ML-r2SCAN+rVV10 gives triclinic Pa2TaF15 (P-1) a predicted E_g of 4.67 eV. ML-r2SCAN predicts that orthorhombic Sr2Si3As4Se4S10 (100) (Pnma) has a surface energy σ of 0.19 J/m². ML-r2SCAN gives orthorhombic Zn2SnO4 (Imma) a static dielectric constant of 11.2. ML-r2SCAN+rVV10 predicts that LiZnAlS3 (R-3m) has a K_0 of 64 GPa. ML-HSE06 gives triclinic Ca12RhV7O32 (P1) a predicted E_g of 2.34 eV. ML-r2SCAN predicts that hexagonal ScInO3 (P63cm) has an isotopically pure average lattice thermal conductivity at 300 K (r2SCAN, BTE) of 5.1 W/m·K. ML-r2SCAN predicts that a dilute Ga solute in Ni (Fm-3m) has a solution enthalpy referenced to the pure solute element of -0.98 eV. ML-r2SCAN predicts that tetragonal ScPdGe3 (I4mm) has a K_0 of 99 GPa. ML-r2SCAN predicts that orthorhombic Zn4TeS3 (Pmm2) has an electronic contribution to the dielectric constant from r2SCAN of 6.14. ML-r2SCAN+rVV10 predicts that a-Al2O3-MgO (molar ratio 56.2:43.8) (remark: a learned potential made the glass) has a formation energy relative to the pure elements of -3.16 eV/atom. ML-r2SCAN with HSE06 band edges predicts that Fe incorporated on the Ge sublattice in monoclinic SrCa2GeS4 (P21/c) (remark: further charges may be stable) has a (1−/0) charge transition level above the VBM of 2.17 eV. ML-r2SCAN gives orthorhombic GdAsS3 (Pna21) (remark: without LO-TO splitting) a highest optical phonon frequency at Γ of 364 cm^-1. ML-r2SCAN with HSE06's shift gives a-P2O5-SiO2-B2O3-BaO (molar ratio 25.9:51.8:18:4.3) (remark: a learned potential made the glass; this method failed a lab check) a predicted Tauc optical gap of 7.55 eV. ML-r2SCAN gives YTi15Si16 (Cm) a G-modulus of 99 GPa. ML-r2SCAN+rVV10 predicts that trigonal Fe12CoNiP7 (P3m1) has a predicted E_g of 0.00 eV. ML-HSE06 on a learned potential's paths gives Sc migration by the interstitial mechanism in ScPtGa (F-43m) (path: the easiest) a migration barrier of 0.92 eV. ML-r2SCAN predicts that RhSnAsO6 (P42nm) has an electronic contribution to the dielectric constant from r2SCAN of 5.79. ML-r2SCAN gives tetragonal CdSiGeO5 (P4/mmm) a valence-band hole effective mass of 2.65 m_0. ML-HSE06 predicts that a Te-on-Al antisite defect in tetragonal Al2Cd7GeTe7S (I-42d) (remark: further charges may be stable) has a (1−/0) charge transition level above the VBM of 0.86 eV. ML-r2SCAN gives monoclinic Li2Be2O3 (C2/c) an isotopically pure average lattice thermal conductivity at 300 K (r2SCAN, BTE) of 15.6 W/m·K. ML-r2SCAN and r2SCAN+rVV10 predicts that CdBeS2 (P3m1) has a high-frequency dielectric constant ε_∞ of 5.36. ML-r2SCAN+rVV10 gives amorphous Sn24Ge15Se61 (remark: a learned potential made the glass) a formation energy relative to the pure elements of -0.26 eV/atom. ML-r2SCAN and r2SCAN+rVV10 predicts that triclinic Pd(SbF6)2 (P-1) has a static dielectric constant of 4.49. ML-r2SCAN gives hexagonal K2ZrSi3O9 (31-40) (P63/m) (from the bulk band edges) a VBM depth below vacuum of 7.10 eV.